Estimates for ideal, clean interfaces

| Compound | Method | Remark | Work of separation [J/m²] |
|---|---|---|---|
| Ba(110) deposited on wolframite-structured MgWO4(010) | estimated r2SCAN+rVV10 | this method failed a lab check: a work of adhesion's change between two substrates | 1.07 |
| LiI(111) [Fm-3m]/SiO2(101) [P4_12_12] junction | estimated r2SCAN+rVV10 | - | 1.45 |
| Cr5B3(101) [I4/mcm]/Sn(110) [I4_1/amd] junction | estimated r2SCAN+rVV10 | - | 2.88 |
| TaTe4(100) [P4/mcc]/TaB(010) [Cmcm] junction | estimated r2SCAN+rVV10 | - | 3.12 |
| NbIr(100) [P4/mmm]/BaSe(100) [Fm-3m] junction | estimated r2SCAN+rVV10 | this method failed a lab check: work of separation | 1.51 |
| NbN(100) [Fm-3m]/Ta2Ni(211) [I4/mcm] junction | estimated r2SCAN+rVV10 | - | 3.3 |
| CaMg2As2(0001) [P-3m1]/GaP(111)B [F-43m] junction | estimated r2SCAN+rVV10 | - | 1.3 |
| BiF3(100) [Pnma]/SrSiO3(10-1) [C2/c] junction | estimated r2SCAN+rVV10 | - | 1.01 |
| Ti6Ge5(110) [Ibam]/HfB12(111) [Fm-3m] junction | estimated r2SCAN+rVV10 | - | 4.81 |
| Cu2O(111) [Pn-3m]/AlGaN2(010) [Pmc2_1] [wurtzite (10-10)] junction | estimated r2SCAN+rVV10 | - | 2.29 |
| Pm-3n Nb3Ge(100) on P4132 Ta3Al2C(100) | estimated r2SCAN+rVV10 | - | 4.69 |
| RuAl2(111) [Fddd]/GaSb(110) [F-43m] junction | estimated r2SCAN+rVV10 | - | 1.43 |
| Pbcn W2C(010) on P213 OsSi(110) | estimated r2SCAN+rVV10 | this method failed a lab check: work of separation | 4.67 |
| CaMg2N2(10-11) [P-3m1]/BaAl2Te4(100) [P4/nbm] junction | estimated r2SCAN+rVV10 | - | 0.3 |
| V3Si(111) [Pm-3n]/Ta2GaC(0001) [P6_3/mmc] junction | estimated r2SCAN+rVV10 | - | 4.51 |
| BaAg2(112) [Imma]/WSe2(0001) [P6_3/mmc] junction | estimated r2SCAN+rVV10 | this method failed a lab check: work of separation | 0.75 |
| VB(010) [Cmcm]/PtSi(100) [Pnma] junction | estimated r2SCAN+rVV10 | - | 4.24 |
| Ti2InN(0001) [P6_3/mmc]/Ag(111) [Fm-3m] junction | estimated r2SCAN+rVV10 | - | 3.36 |
| Au(001) on TiAl-ended Ti3AlN(111) (antiperovskite structure) | estimated r2SCAN+rVV10 | this method has passed no lab check, and failed one on pairs that react | 3.83 |
| IrO2(110) [P4_2/mnm]/Cu3Au(110) [Pm-3m] junction | estimated r2SCAN+rVV10 | - | 2.22 |
| Co(0001) [P6_3/mmc]/Ru(10-11) [P6_3/mmc] junction | estimated r2SCAN+rVV10 | - | 5.04 |
| Co2FeAl(100) [Fm-3m]/Cu3TaTe4(100) [P-43m] junction | estimated r2SCAN+rVV10 | this method failed a lab check: work of separation | 2.15 |
| Ga(010) deposited on CuAl2-structured Mo2B(101) | estimated r2SCAN+rVV10 | this method has passed no lab check, and failed one on pairs that react | 3.56 |
| NdAlO3(10-14) [R-3c]/Dy2O3(110) [Ia-3] junction | estimated r2SCAN+rVV10 | - | 2.04 |